Neither calculated nor measured, every value below is a machine-learned model's estimate of what the named method would find. Some random noise has been added.

The ML-predicted hybrid DFT (HSE06) prediction for the Eb (energy released on pairing) for neutral defects of H on O's site next to Zr on Ga's site in β-Ga2O3 (C2/m) is about 1.0 eV.
ML-predicted hybrid DFT (HSE06) binding energy (positive = bound) for neutral pair from neutral constituents for the Cl_{O}–Sr_{Ga} pair in beta-Ga2O3 (C2/m): about 3.39 eV.
System: the Bi(Mo)–As(S) complex in 2H-MoS2; functional: ML-predicted hybrid DFT (HSE06); E_bind (neutral defects, > 0 is attractive): 0.4 eV.
Turning to Bi on Ga's site next to interstitial Sc in zinc-blende GaAs (F-43m), the ML-predicted hybrid DFT (HSE06) binding energy of the complex (positive if bound) for neutral pair from neutral constituents amounts to 0.8 eV.
